crystal, symmetry, theory, energy of formation including the spin-orbit interaction [eV/atom]
tetragonal YGeLa₄Si₂, "P4/mmm, no. 123", ML-r2SCAN meta-GGA, -0.70